Surrogate-model predictions

ML-predicted r2SCAN+rVV10 predicts that a Co2MnSi(110) (Fm-3m)/BaSrTi2O6(100) (I4mm) [perovskite (110)] stack (remark: this method failed a lab check: work of separation) has a work of separation of 1.32 J/m².
ML-predicted r2SCAN+rVV10 gives a Mo2B(001) (I4/mcm)/ZnSe(110) (F-43m) stack (remark: this method failed a lab check: work of separation) a work of separation of 2.28 J/m².
ML-predicted r2SCAN+rVV10 predicts that a TaSi2(0001) (P6_422)/BaSnO3(110) (Pm-3m) stack (remark: this method failed a lab check: work of separation) has a work of separation of 2.6 J/m².
ML-predicted r2SCAN+rVV10 predicts that a MgTe(11-20) (P6_3mc)/BiI3(01-12) (R-3) stack has a work of separation of 0.4 J/m².